{"compound": "ZnScGaO4", "space_group": "R3m", "system": "oxygen self-interstitial (O(i)), growth conditions most conducive to defect formation", "method": "ML-r²SCAN with HSE06 band edges", "remark": "further charges may be stable", "defect formation energy at mid-gap [eV]": 2.74}
{"compound": "Ca2La3YO8", "space_group": "P2_1/c", "system": "yttrium vacancy (V(Y)), growth conditions most conducive to defect formation", "method": "ML-r²SCAN with HSE06 band edges", "remark": "further charges may be stable", "defect formation energy at mid-gap [eV]": 0.44}
{"compound": "CdSiAs2 (cadmium silicon diarsenide)", "space_group": "Pna2_1", "system": "arsenic vacancy (V(As)), growth conditions most conducive to defect formation", "method": "ML-r²SCAN+rVV10 with HSE06 band edges", "remark": "further charges may be stable", "defect formation energy at mid-gap [eV]": 2.09}
{"compound": "Bi3LaO6", "space_group": "R-3", "system": "O vacancy, in the growth that favours it most", "method": "ML-r²SCAN with HSE06 band edges", "remark": "further charges may be stable", "defect formation energy at mid-gap [eV]": 0.51}
{"compound": "ordered Mg0.4Cd0.6Se", "space_group": "I-4m2", "system": "germanium-for-selenium substitution (Ge(Se))", "method": "an ML model of the study of a defect (r²SCAN+rVV10, against HSE06's band edges, with one trapped carrier's self-interaction removed)", "remark": "further charges may be stable", "ΔEf of the defect at midgap under optimal growth conditions for its formation [eV]": 2.40}
{"compound": "Ir2S3 (diiridium trisulfide)", "space_group": "Pbcn", "system": "polonium-for-sulfur substitution (Po(S)), growth conditions most conducive to defect formation", "method": "ML-r²SCAN with HSE06 band edges", "remark": "further charges may be stable", "defect formation energy at mid-gap [eV]": 2.39}
{"compound": "BiAl3O6", "space_group": "P-1", "system": "aluminum vacancy (V(Al)), growth conditions most conducive to defect formation", "method": "ML-r²SCAN with HSE06 band edges", "remark": "further charges may be stable", "defect formation energy at mid-gap [eV]": 2.52}
{"compound": "ordered Ga1.5Al0.5O3", "space_group": "P-1", "system": "fluorine-for-oxygen substitution (F(O)), growth conditions most conducive to defect formation", "method": "ML-r²SCAN with HSE06 band edges", "remark": "further charges may be stable", "defect formation energy at mid-gap [eV]": -0.45}
{"compound": "CaCr2O4", "space_group": "Pnma", "system": "Ag on Ca's site, in the growth that favours it most", "method": "ML-r²SCAN with HSE06 band edges", "remark": "further charges may be stable", "defect formation energy at mid-gap [eV]": 0.60}
{"compound": "Sr2Mg(BS3)2", "space_group": "R-3m", "system": "Li on Mg's site, in the growth that favours it most", "method": "ML-r²SCAN with HSE06 band edges", "remark": "further charges may be stable", "defect formation energy at mid-gap [eV]": -0.02}
{"compound": "ordered Mg0.25Cd0.5Zn0.25Te", "space_group": "I-4", "system": "fluorine-for-tellurium substitution (F(Te)), growth conditions most conducive to defect formation", "method": "ML-r²SCAN+rVV10 with HSE06 band edges", "remark": "further charges may be stable", "defect formation energy at mid-gap [eV]": 2.02}
{"compound": "NdBi2O4Br", "space_group": "P4/mmm", "system": "nitrogen-for-oxygen substitution (N(O)), growth conditions most conducive to defect formation", "method": "ML-r²SCAN with HSE06 band edges", "remark": "further charges may be stable", "defect formation energy at mid-gap [eV]": 3.08}
{"compound": "YAlO3 (yttrium monoaluminate)", "space_group": "Pnma", "system": "arsenic interstitial defect (As(i))", "method": "an ML model of the study of a defect (r²SCAN, against HSE06's band edges)", "remark": "further charges may be stable", "ΔEf of the defect at midgap under optimal growth conditions for its formation [eV]": 8.67}
{"compound": "In2Ti2O7", "space_group": "Fd-3m", "system": "indium-on-titanium antisite defect (In(Ti)), growth conditions most conducive to defect formation", "method": "ML-r²SCAN with HSE06 band edges", "remark": "further charges may be stable", "defect formation energy at mid-gap [eV]": 1.40}
{"compound": "Cd2GeSiAs4", "space_group": "I-4", "system": "Si on Ge's site, in the growth that favours it most", "method": "ML-r²SCAN+rVV10 with HSE06 band edges", "remark": "further charges may be stable", "defect formation energy at mid-gap [eV]": 0.00}
{"compound": "ZnCdSi3HgAs6", "space_group": "Imm2", "system": "nitrogen interstitial defect (N(i))", "method": "an ML model of the study of a defect (r²SCAN, against HSE06's band edges)", "remark": "further charges may be stable", "ΔEf of the defect at midgap under optimal growth conditions for its formation [eV]": 3.31}